# A fitted model's guesses for known or invented materials

Crystal  Theory  Remark  Result
amorphous Si20Ge17Se46As17  ML-HSE  a learned potential made the glass  estimated band gap excluding tail states 2.2 eV
amorphous Ge22Cr31Ga27Se20  ML-r2SCAN+D3  a learned potential made the glass  estimated band gap excluding tail states 1.8 eV
amorphous As35Ge5Se50Te10  ML-r2SCAN+D3  a learned potential made the glass  estimated band gap excluding tail states 1.6 eV
amorphous Ge30Se47Te23  ML-HSE  a learned potential made the glass  estimated band gap excluding tail states 1.8 eV
amorphous Ge20Si6S74  ML-r2SCAN+D3  a learned potential made the glass  estimated band gap excluding tail states 2.5 eV
amorphous Sb9As5Te86  ML-HSE  a learned potential made the glass  estimated band gap excluding tail states 1.1 eV
amorphous Si14As20Se66  ML-HSE  a learned potential made the glass  estimated band gap excluding tail states 2.5 eV
amorphous 65SrO-19.1Y2O3-8.3Sc2O3-7.6TiO2 (mol%)  ML-r²SCAN  a learned potential made the glass  estimated bandgap energy with band tails included 3.4 eV
amorphous Al51As49 oxynitride with 28% N  ML-HSE  a learned potential made the glass  estimated bandgap energy with band tails included 3.7 eV
amorphous Si0.46Y0.31Al0.23O1.507N0.149  ML-HSE  a learned potential made the glass  estimated bandgap energy with band tails included 5.0 eV
amorphous Si77Sc23 oxide  ML-r²SCAN  a learned potential made the glass  estimated bandgap energy with band tails included 4.4 eV
amorphous 59Ta2O5-41La2O3 (mol%)  ML-r²SCAN  a learned potential made the glass  estimated bandgap energy with band tails included 3.9 eV